Machine-learning estimates for materials that may not exist (not simulated directly).

Formula  Symmetry  Functional  Remark  Result
film of hexagonal ruthenium(10-10) on rhombohedral bismuth(01-12)  -  ML-r2SCAN+rVV10  this method failed a lab check  work of separation 2.67 J m-2
Se2 Si13  P-4m2, No. 115  ML-r2SCAN+rVV10  -  formation energy from the elements -0.05 eV/atom
monolayer WSi2N4 supported on silver(110)  -  ML-r2SCAN+rVV10 with HSE06 band edges  this method failed a lab check  electron injection barrier 0.50 eV
Ge1 Nd4 O7  Pmn21, No. 31  ML-DD-RSH-CAM with spin-orbit coupling  4f levels left out  predicted energy gap 4.25 eV
Si18Ti11.3Ca6O64.7 glass  -  ML-r2SCAN+rVV10  a learned potential made the glass  energy of formation -3.15 eV/atom
Li1 O5 Y3(101) surface  C2/m, No. 12  ML-r2SCAN+rVV10  -  ionization energy 5.60 eV
tetragonal tungsten monoboride (001)/silica(101) (I-42d) interface  -  ML-r2SCAN+rVV10 with HSE06 band edges  this method failed a lab check  electron injection barrier 3.38 eV
Ga4 Nb1 O8  C2/m, No. 12  ML-r2SCAN and PBEsol+U  -  optical dielectric constant 4.59